A fitted model's guesses for known or invented materials.

[ML-r²SCAN] AlY2La (P4/mmm): plasma frequency = 3.21 eV
[ML-r²SCAN] Pd2BiAs (Pbcm): plasma frequency = 4.99 eV
[ML-r²SCAN] AgCu2Zn4Th2Sb (R-3): plasma frequency = 2.86 eV
[ML-r²SCAN] Pt8Zn5VAlMg2 (I4/mmm): plasma frequency = 3.95 eV
[ML-r²SCAN] NbGaRh2La (I4mm): plasma frequency = 3.33 eV
[ML-r²SCAN] GaCuSc2 (P4/mmm): plasma frequency = 4.00 eV
[ML-r²SCAN] Sn8Pd3Ca3 (C2/m): plasma frequency = 3.46 eV
[ML-r²SCAN] Pt6Zn2Ni (C2/m): plasma frequency = 3.91 eV
[ML-r2SCAN+U] SnInCr2O8 (P-3): plasma frequency = 0.81 eV
[ML-r²SCAN] SnCu6Sc5Mg4Th (P4/mmm): plasma frequency = 3.49 eV
[ML-r2SCAN, from the Fermi surface] Cu3Ti (P63/mmc): mean plasma frequency = 3.69 eV
[ML-r2SCAN+rVV10, from the Fermi surface] Er3SbTe2 (Immm): mean plasma frequency = 4.90 eV
[ML-r2SCAN, from the Fermi surface] Ti3Rh5 (P-6m2): mean plasma frequency = 2.88 eV
[ML-r²SCAN] AuCu2Pt (Cmmm): plasma frequency = 6.78 eV
[ML-r²SCAN] Rh4Cr3MnTh4Hf6 (P4/nmm): plasma frequency = 2.73 eV
[ML-r²SCAN] Al6PdCa (P4/mmm): plasma frequency = 5.22 eV
[ML-r²SCAN] Ca2SePdSn4 (Amm2): plasma frequency = 3.91 eV
[ML-r²SCAN] La2Ru2Al2C (C2/m): plasma frequency = 2.88 eV
[ML-r²SCAN] Cr8CoHf3 (P3m1): plasma frequency = 2.01 eV
[ML-r²SCAN] Ga8Sc3Ca3Ba4 (P1): plasma frequency = 1.57 eV
[ML-r²SCAN] CuMoHf4 (P4/mmm): plasma frequency = 4.11 eV
[ML-r²SCAN] AgAuSn3 (C2/c): plasma frequency = 5.07 eV
[ML-r2SCAN+rVV10] IrCu27Se22 (Pbam): plasma frequency = 1.70 eV
[ML-r²SCAN] Ga3InSc2 (Cmcm): plasma frequency = 3.60 eV
[ML-r²SCAN] Ni8Zn7Ti3 (P4/mmm): plasma frequency = 3.46 eV
[ML-r²SCAN] InHgGe6Rh4 (C2/m): plasma frequency = 3.24 eV
[ML-r²SCAN] CaMnIn4S8 (R3m): plasma frequency = 0.64 eV
[ML-r²SCAN] SnHo2Ge2 (P4/mbm): plasma frequency = 3.80 eV
[ML-r²SCAN] Cu2Pd9Nb (P4/mmm): plasma frequency = 3.66 eV
[ML-r²SCAN] GaNi3As2O6 (P2/c): plasma frequency = 2.42 eV
[ML-r²SCAN] Pt6RhMn (P4/mmm): plasma frequency = 5.30 eV
[ML-r²SCAN] Ga2CoSc2 (P212121): plasma frequency = 1.70 eV